Estimates, from a fitted model

Columns: ML-estimated energy gap [eV]; ML-estimated Debye temperature [K]; ML-estimated atomic volume [Å³]
Rb2Pt3S3.92Te0.08 = 1.78 136 25.0
Cu2Sn0.24Si0.76S3 = 1.91 332 18.37
hexagonal F0.8Cl0.2 (No. 194) = 4.84 179 15.34
Sb0.08Ti0.92S2 = 0.74 319 19.61
Nb0.94BiAs0.06O4 = 3.21 325 13.67
Na0.5As0.5 = 1.11 242 24.3
trigonal Cd2Ga2S5 (No. 164) = 2.80 242 21.9
Sr7Ga3In3O16 = 3.67 379 14.58